Task: estimate the ML-r2SCAN+rVV10 with HSE06 band edges result for a rhombohedral B6As(01-12)/trigonal MgI2(01-11) junction.
Answer: valence band lineup (B6As measured from MgI2) 0.48 eV